These calculated values have been blurred a little, so none is exact

formula; symmetry; case; theory; remark; result
ferroelectric orthorhombic HfO2; -; Ta atom occupying a Hf lattice site paired with a N atom occupying an O lattice site (Ta_Hf–N_O); approximate hybrid DFT (HSE06); "some electrons of N_O–Ta_Hf(-6) may be the host's own; N_O–Ta_Hf(-6) may not be converged; some electrons of Ta_Hf(-5) may be the host's own; Ta_Hf(-5) may not be converged"; E_bind for N_O (q = -1) + Ta_Hf (q = -5) -> (N_O–Ta_Hf) (q = -6) (positive if bound) -0.46 eV
3C-SiC; F-43m, #216; B atom occupying a Si lattice site paired with a B atom occupying a Si lattice site (B_Si–B_Si); approximate hybrid DFT (HSE06); -; E_bind for B_Si (q = 0) + B_Si (q = 0) -> (B_Si–B_Si) (q = 0) (positive if bound) 1.3 eV